Estimates from a network trained on simulations (not first-principles results).

| Formula | Space group | System | Functional | Remark | Result |
|---|---|---|---|---|---|
| Fe20Os7Au3 | Amm2, no. 38 | - | ML-r2SCAN meta-GGA | - | ΔEf 0.09 eV per atom |
| Zn2AlSbS2 | Cmc2_1, no. 36 | native sulfur interstitial (S_{i}), under the most favorable growth conditions for the defect | ML-r²SCAN+rVV10 with HSE06 band edges | further charges may be stable | defect formation energy with EF halfway between the VBM and CBM 2.73 eV |
| K3Pt2H9 | P63/mmc | - | ML-r2SCAN meta-GGA | - | incompressibility 18.5 GPa |
| CaMgTiO4 | Pnma | Ca and Mg on each other's sites, charge: 0 | ML-r2SCAN meta-GGA | - | close anti-site pair energy 0.69 eV |